Surrogate-model predictions for known or invented materials (not first-principles results)

| compound | space group | system | functional | remark | result |
|---|---|---|---|---|---|
| Fr4NaVTe4 | P-3m1, #164 | - | ML-r2SCAN+rVV10 | - | formation energy -1.00 eV/atom |
| Mn3Rh | P-4m2, #115 | - | ML-r²SCAN | without LO-TO splitting | highest zone-center phonon frequency 262 cm-1 |
| ordered Ba2Sr0.75Ca0.25Al2As4 | C2/m, #12 | - | ML-r2SCAN+rVV10 | - | hole mass 0.73 m_e |
| Li4NiTeO6 | C2, #5 | - | ML-r2SCAN+U | - | mean electron effective mass 0.63 m_e |
| β-Al1.5In0.5O3/β-Ga2O3 on β-Al0.25Ga1.75O3(010) | - | - | an ML model of a dielectric-dependent hybrid+SOC | this method failed a lab check | hole barrier from the first layer into the second -0.22 eV |
| K2CoGe | I-42m | (100) surface | ML-r²SCAN | - | surface energy 0.15 J/m2 |
| Na2HgSnSe4 | I-42m, #121 | - | ML-GW (G0W0@r2SCAN) | - | predicted band gap 2.07 eV |
| BeIn2Te4 | I-4, #82 | - | ML-r²SCAN | - | electronic permittivity by r2SCAN 8.6 |
| Al (110) (Fm-3m)/Sr4As2O (001) (I4/mmm), fit 2 | - | - | ML-r2SCAN+rVV10 | this method failed a lab check | work of separation 0.91 J/m² |
| GeVSe3 | P-1, #2 | Sn on the Se site, in the growth that favours it most | ML-r2SCAN with HSE06 band edges | further charges may be stable | formation energy with Fermi level in mid gap 2.01 eV |
| α-samarium metaborate | - | (0 1 0) facet, from the bulk band edges | ML-r²SCAN | 4f levels left out | ionization energy 7.52 eV |
| amorphous Bi73La19Hf8 oxynitride with 65% N | - | - | ML-r2SCAN with HSE06's shift | a learned potential made the glass; this method failed a lab check | predicted Tauc gap 1.97 eV |
| 2L-Nb3IrS8 | - | - | ML-r2SCAN+rVV10 | this method failed a lab check | work of separation 0.354 J/m² |
| NbAs (001) (I4_1md) on a Cu2GeSe3 (010) (Cc) substrate | - | - | ML-r2SCAN+rVV10 with HSE06 band edges | this method failed a lab check | electron barrier 0.00 eV |
| AlAs0.375Sb0.625/In0.4375Al0.1875Ga0.375As0.4375Sb0.5625 on GaSb(001) | - | - | ML-HSE06+SOC | this method failed a lab check | hole barrier from the first layer into the second -0.25 eV |
| Fm-3m ScN(100) on P-3m1 CaZn2P2(10-11) | - | - | ML-r2SCAN+rVV10 with HSE06 band edges | - | valence offset (film less substrate) -0.63 eV |
| C8H6N3NaO2 | C2/c, #15 | (1 1 0) facet | ML-r2SCAN+rVV10 | - | surface energy 0.18 J/m2 |
| Ba3MgSb2O9 | P-1, #2 | - | ML-HSE | - | predicted band gap 4.42 eV |
| a-AlSiBOxNy (Al:Si:B = 69:19:12, O:N = 83:17) | - | - | ML-r²SCAN | a learned potential made the glass | static dielectric constant 7.6 |
| CaO (100) (Fm-3m)/BP (100) (F-43m) | - | - | ML-r2SCAN+rVV10 | this method failed a lab check | work of separation 1.46 J/m² |
| Pd (111)/WO3 (001) | - | - | ML-r2SCAN+rVV10 | this method failed a lab check | work of separation 0.68 J/m² |
| SmZnPb | P63/mmc | - | ML-r²SCAN | - | bulk modulus 65 GPa |
| a-Hf0.8Si0.2O1.71N0.19 gate dielectric on GaN | - | - | ML-r2SCAN with hybrid band edges | a learned potential made the glass; this method failed a lab check | electron barrier 2.01 eV |
| Pt3Te4 (0001) (R-3m)/ZnGa2O4 (100) (Fd-3m) | - | - | ML-r2SCAN+rVV10 | this method failed a lab check | work of separation 0.63 J/m² |